Estimates, from a fitted model

Table. ML-estimated Young's modulus [GPa].
Be₁.₅Pd₀.₅C is 255
Ta₄AgC₃ is 300
KGa is 20.7
Nb0.02Ti0.98C is 464
ZrNi4Au is 233
Ti0.98Y0.02O1.971 is 243
CeCu₂Si₀.₂₁Ge₁.₇₉ is 142
ZrTiNbN is 219
NMn₂ is 220
Y₀.₀₃Pb₀.₉₇O₂ is 120
La₂Fe₂Si₂C is 143
ZrSiGeC is 188
Mn₀.₀₆V₀.₉₄C is 427
Zr₀.₀₅Ti₀.₉₅N₀.₉₈ is 457
NbCrV is 164
Hf₃Ti₇C₇N₃ is 470